Neural-network predictions for possibly hypothetical materials:

| Formula | Symmetry | System | Functional | Remark | Result |
|---|---|---|---|---|---|
| Ba2Mg12La5 | R-3m | La and Mg on each other's sites, charge: 0 | ML-r2SCAN | - | site-exchange energy for two neighboring atoms 0.76 eV |
| Nb2Se3(10-1) (P21/m)/GaN(10-10) (P63mc) Schottky contact | - | - | ML-r2SCAN+rVV10 with HSE06 band edges | this method failed a lab check | barrier height Φ_Bn 1.62 eV |
| 2L-CrO2Cl2 | - | - | ML-r2SCAN+rVV10 | this method failed a lab check | work of separation 0.186 J/m^2 |
| amorphous Sr52As48 oxynitride with 29% N | - | - | ML-r2SCAN | a learned potential made the glass | ΔE_form -2.08 eV/atom |
| Pnma BiCuS2(001) on Pn-3m Cu2O(110) | - | - | ML-r2SCAN+rVV10 with HSE06 band edges | - | valence band discontinuity ΔE_v (positive if higher in BiCuS2) -0.49 eV |
| amorphous Ge0.43Sb0.27Se0.22S0.08 | - | - | ML-r2SCAN with HSE06's shift | a learned potential made the glass; this method failed a lab check | estimated Tauc-plot optical bandgap 0.40 eV |
| CuMg2InS4 | I-4m2, #119 | - | ML-r2SCAN | - | hole mass 1.86 m_e |
| Sc12Rh6Mg | R-3m | (10-14) surface | ML-r2SCAN | - | work function φ 3.15 eV |
| CuAg | R-3m | - | ML-r2SCAN | - | E_form 0.10 eV/atom |
| HfRu(110) (Pm-3m)/MgPdF6(01-12) (R-3) Schottky contact | - | - | ML-r2SCAN+rVV10 with HSE06 band edges | this method failed a lab check | barrier height Φ_Bn 0.86 eV |
| MgScGaO4 | P4122 | neutral O vacancy, O-rich | ML-r2SCAN+U | - | energy of formation 5.82 eV |
| AgAlSi2As4 | I-42m, #121 | Ag-on-As antisite (Ag_As) | ML-r2SCAN+rVV10 with HSE06 band edges | further charges may be stable | charge-state transition level (0/+) referenced to the VBM 0.14 eV |